Estimated by a model fitted to DFT

rhombohedral SbI3(0001) with a hexagonal Sc2O2S(0001) overlayer by estimated r²SCAN+rVV10 → separation work 0.3 J/m²
trigonal BaMg2Bi2(10-11) with an orthorhombic ZrGe2(001) overlayer by estimated r²SCAN+rVV10 (remark: this method failed a lab check: work of separation) → separation work 1 J/m²
β-Ta2N(10-10) with a hexagonal Nb3Se4(10-10) overlayer by estimated r²SCAN+rVV10 → separation work 2 J/m²
Im-3m Nb(100) on P-3m1 HfS2(0001) by estimated r²SCAN+rVV10 (remark: this method failed a lab check: work of separation) → separation work 2.2 J/m²
Ibam Ba2ZnBi2(110) on P42/mnm GeO2(110) by estimated r²SCAN+rVV10 → separation work 1.1 J/m²
tetragonal KAlF4(001) with a cubic LaNi2(100) overlayer by estimated r²SCAN+rVV10 (remark: this method failed a lab check: work of separation) → separation work 0.8 J/m²
fcc Pt(110) with a cubic Fe4N(100) overlayer by estimated r²SCAN+rVV10 → separation work 5.9 J/m²
trigonal PtSe2(0001) with a rock-salt HgPo(110) overlayer by estimated r²SCAN+rVV10 → separation work 0.5 J/m²
λ-LaBO3(101) with an α-Al(111) overlayer by estimated r²SCAN+rVV10 (remark: this method failed a lab check: work of separation) → separation work 0.6 J/m²
tetragonal Ni2B(101) with an orthorhombic HfTe5(010) overlayer by estimated r²SCAN+rVV10 → separation work 1.1 J/m²
CsCl-type TmTl(111) with a tetragonal SrGa4(112) overlayer by estimated r²SCAN+rVV10 → separation work 1.8 J/m²
cubic Rb2Se(110) with a rhombohedral MnTiO3(01-12) overlayer by estimated r²SCAN+rVV10 → separation work 0.6 J/m²
cubic Ba3SnO(110) with a B2 ErMg(110) overlayer by estimated r²SCAN+rVV10 → separation work 0.9 J/m²
Pmmn CuTe(001) on Ccce AuSn4(001) by estimated r²SCAN+rVV10 → separation work 0.4 J/m²
I4/mcm Ta2B(101) on P4/nmm Ta2Se(001) by estimated r²SCAN+rVV10 → separation work 1.9 J/m²
hexagonal Re(0001) with a cubic TiC(100) overlayer by estimated r²SCAN+rVV10 → separation work 4.2 J/m²